Calculated results with some random noise added

4H-SiC, nearest-neighbor pair of S in place of one C atom and Ge replacing a Si atom; approximate HSE06; pair binding energy (Ge_Si(0) + S_C(+1) → Ge_Si–S_C(+1)) -0.13 eV